Values estimated by a neural network for known or invented materials (not simulated directly).

Crystal, Space group, System, Functional, Remark, Result
amorphous Co66Si25B9, -, -, ML-r²SCAN, a learned potential made the glass, formation energy -0.1 eV/atom
Al0.4375Ga0.5625Sb/In0.0625Al0.9375As0.5625Sb0.4375 heterostructure grown on InP(001), -, -, ML-HSE06 + SOC, this method failed a lab check, electron barrier from the first layer into the second -0.1 eV
amorphous silicon strontium yttrium lanthanum oxide (Si0.52Sr0.22Y0.16La0.1O1.65), -, -, ML-HSE, a learned potential made the glass, predicted gap with tail states 5.6 eV
BeTe(110) contacted by ZrW2(111), -, -, ML-r²SCAN+rVV10 with HSE06 band edges, this method failed a lab check, electron barrier 1.1 eV
monoclinic Al2H10C14SeS7, Cm, boron substituting for carbon, "an ML model of the study of a defect (r²SCAN+rVV10, against HSE06's band edges, with one trapped carrier's self-interaction removed)", further charges may be stable, "defect's formation energy in mid-gap, under the growth that favours it 1.5 eV"
monoclinic Li3Pb2PaS6 (lithium lead protactinium sulfide), C2/m, -, ML-r²SCAN, -, formation energy -1.3 eV per atom
rhombohedral LiAsF6, R-3, oxygen substituting for fluorine, ML-HSE, further charges may be stable, transition level above valence band (+1/0) 1.8 eV
amorphous As73Y17Ta10 oxynitride with 9% N, -, -, ML-r²SCAN, a learned potential made the glass, formation energy -2.2 eV/atom